Estimates for ideal, clean interfaces

When Cmcm ScGe(010) on R-3c Zr3O(10-11) is calculated with ML-predicted r2SCAN+rVV10, the interfacial work of separation is 2.34 J/m². When a film of Pt (111) [Fm-3m] on GeTe (11-20) [R3m] is calculated with ML-predicted r2SCAN+rVV10 (remark: this method failed a lab check: work of separation), the interfacial work of separation is 2.45 J/m². When Cmmm Ta5B6(010) on Fm-3m Co2FeSi(110) is calculated with ML-predicted r2SCAN+rVV10, the interfacial work of separation is 5.61 J/m². We ran ML-predicted r2SCAN+rVV10 on P63/mmc Pm(0001) on P63mc ZnS(10-10) (remark: this method failed a lab check: work of separation) and found that its interfacial work of separation is 2.05 J/m². We ran ML-predicted r2SCAN+rVV10 on P6/mmm FeSn(10-10) on Cmcm VB(010) and found that its interfacial work of separation is 3.35 J/m². When Cmcm YSi(001) on Fd-3m Si(100) is calculated with ML-predicted r2SCAN+rVV10 (remark: this method failed a lab check: work of separation), the interfacial work of separation is 1.96 J/m². We ran ML-predicted r2SCAN+rVV10 on a film of BaWO4 (001) [I4_1/a] on Ba2MgWO6 (100) [Fm-3m] and found that its interfacial work of separation is 1.16 J/m². We ran ML-predicted r2SCAN+rVV10 on Cmcm TiSi2(010) on I41/amd YSi2(101) and found that its interfacial work of separation is 2.51 J/m². When Pm-3m SrHg(110) on Pbam Y4C5(100) is calculated with ML-predicted r2SCAN+rVV10, the interfacial work of separation is 1.2 J/m². We ran ML-predicted r2SCAN+rVV10 on a film of MoP (10-11) [P-6m2] on Th (110) [Fm-3m] and found that its interfacial work of separation is 3.14 J/m². We ran ML-predicted r2SCAN+rVV10 on a film of CsPbBr3 (010) [Pnma] on CsCl (110) [Pm-3m] and found that its interfacial work of separation is 0.32 J/m². When a film of Pt (100) [Fm-3m] on Ti3B4 (001) [Immm] is calculated with ML-predicted r2SCAN+rVV10, the interfacial work of separation is 5.89 J/m².